# Output of a DFT surrogate for possibly hypothetical materials (not calculations)

## SrPoO3 in Pm-3m, (100) face, from the bulk band edges
ML-HSE results
ionization energy: 4.15 eV

## Gd2Mg8VO12 in P31m, (11-20) face, from the bulk band edges
ML-r²SCAN results
ionization energy: 2.71 eV

## ZnTiNb2O8 in Cm, (31-1) face, from the bulk band edges
ML-HSE results
ionization energy: 8.38 eV

## C4H16I4N2O2U in P21/c, (001) face, from the bulk band edges
ML-HSE results
ionization energy: 6.40 eV

## CaH2Ta2O7 in C2/c, (112) face, from the bulk band edges
ML-r²SCAN results
ionization energy: 7.48 eV

## Ba8Ir2Pd2Ru2O19 in P-31m, (10-10) face, from the bulk band edges
ML-HSE results
ionization energy: 3.35 eV

## FeTiSnO6 in P21, (11-1) face, from the bulk band edges
ML-HSE results
ionization energy: 8.06 eV

## Tl3TaTe4 in P-43m, (100) face, from the bulk band edges
ML-HSE results
ionization energy: 5.13 eV